Machine-learning estimates, not calculations

surrogate HSE run on monoclinic hafnium(IV) oxide, C-Co pair (C_O–Co_i) finished: complex binding energy (C_O[6+] + Co_i[2+] -> (C_O-Co_i)[8+], > 0 is attractive) = -2.21 eV
ML-predicted HSE run on monoclinic zirconium(IV) oxide (P21/c, #14), Ti-Fe pair (Ti_Zr–Fe_i) finished: complex binding energy (Fermi level at the host's own trapped hole's level, > 0 is attractive) = 0.19 eV
estimated HSE run on bixbyite In2O3 (Ia-3), Si on In's site next to interstitial Fe finished: complex binding energy (Si_In[+] + Fe_i[2+] -> (Si_In-Fe_i)[3+], > 0 is attractive) = 0.23 eV
ML-HSE run on alpha-aluminum(III) oxide (R-3c, #167), Sc-C pair (Sc_Al–C_i) finished: complex binding energy (Sc_Al[0] + C_i[−] -> (Sc_Al-C_i)[−], > 0 is attractive) = 0.77 eV